These calculated values have been blurred a little, so none is exact.

System: I41/amd ZrSiO4(100) on P-6c2 BaTiSi3O9(0001); functional: approximate r²SCAN+rVV10 with HSE06 band edges; electron barrier from BaTiSi$_3$O$_9$ into ZrSiO$_4$: 0.2 eV.
Checked the approximate r²SCAN+rVV10 with HSE06 band edges electron barrier from GeO$_2$ into GeSe for tetragonal GeO$_2$ (100) with an orthorhombic GeSe (100) overlayer and got about 1.8 eV.
When α-CaF$_2$ (110) with a tetragonal MgH$_2$ (100) overlayer is treated with approximate r²SCAN+rVV10 with HSE06 band edges, the electron barrier from CaF$_2$ into MgH$_2$ is about -0.37 eV.
Applied to P-4m2 AlInAs2(001) [zincblende (100)] on Fd-3m Si(100), approximate r²SCAN+rVV10 with HSE06 band edges gives the electron barrier from Si into AlInAs$_2$ as about -0.28 eV.
